At the ML-DFT (r2SCAN) level, an amorphous SiO2/HfO2 gate stack with 50% Lu–50% W oxide dipole layer (remark: a learned potential made the glass; this method failed a lab check; the HfO2 is largely crystalline) shows a threshold shift of -0.099 V.

According to ML-r²SCAN+U and HSE06, LaYTe2Au2O12 [C2] has an electronic permittivity of 4.19.

According to ML-DFT (r2SCAN), a neutral Mo vacancy in TiNbMoIr [F-43m] (Mo-rich) has a defect formation energy of 2.62 eV.

At the ML-r²SCAN+rVV10 level, monoclinic B4C16N16RhZn [C2/m] shows a hole mass of 13.7 m_e.

According to ML-r²SCAN with HSE06 band edges, a Pd contact to Si(110), with Hf segregated at the interface (remark: this method failed a lab check) has an electron barrier of 0.53 eV.

At the ML-DFT (r2SCAN) level, Zr7Ta8Ga32Hg [P2/m] shows a shear modulus of 80 GPa.

According to ML-HSE06 with spin–orbit coupling, the interface of GaAs1−xSbx (x = 0.75) with Cd0.125Mg0.875Se0.9375Te0.0625, (001) orientation, at the in-plane lattice constant of InAs0.6875P0.3125 (remark: this method failed a lab check) has an electron barrier from the first layer into the second of 0.36 eV.

At the ML-DFT (r2SCAN) level, titanium in gold at 400 K shows a free energy of segregation to grain boundaries of -0.15 eV.